# A fitted model's guesses for materials that may not exist (not first-principles results)

Formula	Symmetry	System	Theory	Remark	Result
Sr₂Ag₇AuS₆	#14	-	ML-r²SCAN+rVV10	-	effective hole mass 1.06 m₀
amorphous Al45Zn40P15 oxide	-	-	ML-r²SCAN with HSE06's shift	a learned potential made the glass; this method failed a lab check	estimated Eg (Tauc) 4.25 eV
Cu₂MgTe₂	#164	migration of the tellurium interstitial, path: the easiest	ML-HSE06 on a learned potential's paths	-	migration energy 0.31 eV
AgZn₃F₇	#15	-	ML-r²SCAN and HSE06	-	electronic contribution to the dielectric constant 2.35